A fitted model's guesses (not simulated directly):

When thorium silicate (space group Ia3̄d, No. 230) (temperature: 300) is calculated with ML-DFT-r2SCAN, the isotopically pure average lattice thermal conductivity at 300 K (r2SCAN, BTE) is 11.5 W/(m·K).